Formula, Space group, Case, Method, Remark, Result
monolayer SnS on Pt3Sn(111), -, -, ML-r2SCAN+rVV10 with HSE06 band edges, this method failed a lab check, φ_Bn 1.1 eV
K6Rb9V5Te20, P21, -, "ML-r2SCAN+rVV10, quasi-harmonic to first order", -, r²SCAN orientation-averaged coefficient of linear thermal expansion at room temperature 28 ppm/°C
TiFeSn, Cmcm, (001) surface, ML-PBEsol, -, WF 4.4 eV
Ga4SbN3, P-43m, -, ML-r2SCAN+rVV10, -, bulk elastic modulus 129 GPa